Surrogate-model predictions

ML-predicted HSE06 gives a vacancy of N next to interstitial Li in wurtzite GaN (P63mc) (remark: shallow levels aren't counted) a transition level below conduction band (+1/0) of 0.79 eV.
surrogate HSE06 gives the (Ca(Hf)–N(i)) defect complex in m-HfO2 (remark: shallow levels aren't counted) a transition level below conduction band (-3/-5) of 1.55 eV.
ML-predicted HSE06 gives the (Be(Ga)–Zr(Zn)) defect complex in monoclinic GaInO4Zn (P2/m, No. 10) (ordered alloy phase) (remark: shallow levels aren't counted) a transition level below conduction band (+2/+1) of 2.91 eV.
estimated HSE06 gives the (Cr(C)–P(C)) defect complex in cubic C (Fd-3m, No. 227) (remark: shallow levels aren't counted) a transition level below conduction band (0/-1) of 1.14 eV.
surrogate HSE06 gives Fe on Al's site next to Li on Al's site in alpha-Al2O3 (R-3c) (remark: shallow levels aren't counted) a transition level below conduction band (-1/-2) of 5.97 eV.
ML-HSE06 gives the (C(O)–Si(Sc)) defect complex in bixbyite O3Sc2 (remark: shallow levels aren't counted) a transition level below conduction band (+7/+5) of 4.03 eV.
estimated HSE06 gives the (Al(Ga)–Re(Ga)) defect complex in zinc-blende GaSb (F-43m, No. 216) (remark: shallow levels aren't counted) a transition level below conduction band (+2/+1) of 0.71 eV.
ML-predicted HSE06 predicts that Ba on W's site next to Nb on W's site in 2H-WSe2 (P63/mmc) (remark: shallow levels aren't counted) has a transition level below conduction band (0/-1) of 0.98 eV.
ML-estimated HSE06 gives the (Si(Hf)–Cu(i)) defect complex in monoclinic ordered Hf0.5Zr0.5O2 (Pc, No. 7) (ordered alloy phase) (remark: shallow levels aren't counted) a transition level below conduction band (+1/-1) of 1.04 eV.
surrogate HSE06 predicts that the (Ca(Si)–Sn(Si)) defect complex in low quartz (O2Si) (remark: shallow levels aren't counted) has a transition level below conduction band (0/-1) of 4.94 eV.
estimated HSE06 gives the (Al(Si)–P(N)) defect complex in sinoite (N2OSi2) (remark: shallow levels aren't counted) a transition level below conduction band (+1/0) of 5.32 eV.
ML-predicted HSE06 predicts that Lu on Ti's site next to interstitial Mn in anatase TiO2 (I41/amd) (remark: shallow levels aren't counted) has a transition level below conduction band (+2/+1) of 1.6 eV.
estimated HSE06 predicts that the (C(La)–V(O)) defect complex in hexagonal La2O3 (remark: shallow levels aren't counted) has a transition level below conduction band (-1/-2) of 1.5 eV.
ML-HSE06 gives interstitial Na next to interstitial vanadium (V, which isn't a vacancy) in diamond cubic Si (Fd-3m) (remark: shallow levels aren't counted) a transition level below conduction band (+1/0) of 0.22 eV.